# A fitted model's guesses for known or invented materials (not first-principles results)

Calculations on GaSb/Al0.25Ga0.75As0.6875Sb0.3125 on In0.25Al0.125Ga0.625As(110) with ML-HSE06 with spin–orbit coupling (remark: this method failed a lab check) yield a CBM of Al0.25Ga0.75As0.6875Sb0.3125 relative to GaSb of 0.11 eV.

Calculations on the Si0.96875Ge0.03125/Si0.3125Ge0.6875 heterojunction grown on Ge(001) with ML-HSE06 with spin–orbit coupling (remark: this method failed a lab check) yield a CBM of Si0.3125Ge0.6875 relative to Si0.96875Ge0.03125 of 0.60 eV.

With ML-HSE06 with spin–orbit coupling, we obtain for the GaAs0.25P0.75/AlP heterojunction grown on Al0.25Ga0.75P(001) (remark: this method failed a lab check) a CBM of AlP relative to GaAs0.25P0.75 of -0.61 eV.

With ML-HSE06 with spin–orbit coupling, we obtain for In0.375Ga0.625As0.875Sb0.125/In0.125Al0.875As0.6875Sb0.3125 on InP(001) (remark: this method failed a lab check) a CBM of In0.125Al0.875As0.6875Sb0.3125 relative to In0.375Ga0.625As0.875Sb0.125 of 0.86 eV.

Calculations on the AlAs/In0.25Al0.75As heterojunction grown on InP(001) with ML-HSE06 with spin–orbit coupling (remark: this method failed a lab check) yield a CBM of In0.25Al0.75As relative to AlAs of 0.19 eV.

Calculations on the In0.3125Ga0.6875As0.75Sb0.25/AlSb heterojunction grown on GaSb(001) with ML-HSE06 with spin–orbit coupling (remark: this method failed a lab check) yield a CBM of AlSb relative to In0.3125Ga0.6875As0.75Sb0.25 of 1.20 eV.

Calculations on the In0.4375Al0.375Ga0.1875As0.375Sb0.625/In0.8125Al0.1875As0.6875Sb0.3125 heterojunction grown on InP(110) with ML-HSE06 with spin–orbit coupling (remark: this method failed a lab check) yield a CBM of In0.8125Al0.1875As0.6875Sb0.3125 relative to In0.4375Al0.375Ga0.1875As0.375Sb0.625 of -0.39 eV.

With ML-HSE06 with spin–orbit coupling, we obtain for AlAs0.875P0.125/ZnS0.25Te0.75 on InP(001) (remark: this method failed a lab check) a CBM of ZnS0.25Te0.75 relative to AlAs0.875P0.125 of 0.34 eV.

With ML-HSE06 with spin–orbit coupling, we obtain for Cd0.75Mg0.25Se/In0.25Al0.75Sb on InAs(001) (remark: this method failed a lab check) a CBM of In0.25Al0.75Sb relative to Cd0.75Mg0.25Se of 1.00 eV.

With ML-HSE06 with spin–orbit coupling, we obtain for Hg0.125Mg0.875S0.5625Te0.4375/Ga0.875Al0.125Sb on GaSb(001) (remark: this method failed a lab check) a CBM of Ga0.875Al0.125Sb relative to Hg0.125Mg0.875S0.5625Te0.4375 of 0.00 eV.

With ML-HSE06 with spin–orbit coupling, we obtain for the Al0.5Ga0.5As0.25P0.75/Al0.375Ga0.625P heterojunction grown on Al0.1875Ga0.8125P(001) (remark: this method failed a lab check) a CBM of Al0.375Ga0.625P relative to Al0.5Ga0.5As0.25P0.75 of 0.08 eV.

Calculations on the In0.8125Al0.1875As/GaSb heterojunction grown on GaSb(001) with ML-HSE06 with spin–orbit coupling (remark: this method failed a lab check) yield a CBM of GaSb relative to In0.8125Al0.1875As of 0.66 eV.